Surrogate-model predictions

Within ML-estimated r2SCAN+rVV10, the Cu$_6$Sn$_5$(001)/Nb$_3$Pt(100) interface is found to have a separation work of 3.42 J/m^2. the Co$_2$FeSi(100)/W$_2$B(211) interface was studied in ML-estimated r2SCAN+rVV10, where its separation work equals 5.02 J/m^2. the Zr$_3$Si(100)/Ba$_4$Sb$_2$O(001) interface was studied in ML-estimated r2SCAN+rVV10 (remark: this method failed a lab check: work of separation), where its separation work equals 1.46 J/m^2. the Nb$_3$Si$_2$(110)/CuPN$_2$(110) interface was studied in ML-estimated r2SCAN+rVV10 (remark: this method failed a lab check: work of separation), where its separation work equals 3.73 J/m^2. Within ML-estimated r2SCAN+rVV10, the Os(10$\bar{1}$0)/Nb$_3$B$_4$(001) interface is found to have a separation work of 5.41 J/m^2. the Ta$_2$Te$_3$(20$\bar{1}$)/Ir(110) interface was studied in ML-estimated r2SCAN+rVV10, where its separation work equals 1.72 J/m^2. the Al$_3$Sc(111)–BeAl$_2$O$_4$(101) interface was studied in ML-estimated r2SCAN+rVV10 (remark: this method failed a lab check: a work of adhesion's change between two substrates), where its ideal work of separation (W$_{sep}$) equals 1.43 J/m^2. Within ML-estimated r2SCAN+rVV10, P6/mmm YGa2(10-11) on I4/m Ti5Te4(100) is found to have a separation work of 0.74 J/m^2. Within ML-estimated r2SCAN+rVV10, the FeCo(110)/ferroelectric orthorhombic HfO$_2$(110) interface (remark: this method failed a lab check: work of separation) is found to have a separation work of 2.11 J/m^2. Within ML-estimated r2SCAN+rVV10, the Fe(110)–corundum-structured Al$_2$O$_3$(0001) interface (remark: this method failed a lab check: a work of adhesion's change between two substrates) is found to have an ideal work of separation (W$_{sep}$) of 1.65 J/m^2. the CsHgF$_3$(110)/MgF$_2$(110) interface was studied in ML-estimated r2SCAN+rVV10, where its separation work equals 1.06 J/m^2. the InSb(100)/hexagonal CdS(10$\bar{1}$0) interface was studied in ML-estimated r2SCAN+rVV10, where its separation work equals 0.64 J/m^2. the Pd(111)–RhSi(110) interface was studied in ML-estimated r2SCAN+rVV10 (remark: this method has passed no lab check, and failed one on pairs that react), where its ideal work of separation (W$_{sep}$) equals 3.82 J/m^2. Within ML-estimated r2SCAN+rVV10, the SmRh(100)/ScAl$_3$(111) interface is found to have a separation work of 3.79 J/m^2. P63/mcm Ti5Si3(10-11) on I4/mmm Ba4As2O(110) was studied in ML-estimated r2SCAN+rVV10 (remark: this method failed a lab check: work of separation), where its separation work equals 1.59 J/m^2. Im-3m Li(110) on Fm-3m HfN(100) was studied in ML-estimated r2SCAN+rVV10, where its separation work equals 1.45 J/m^2.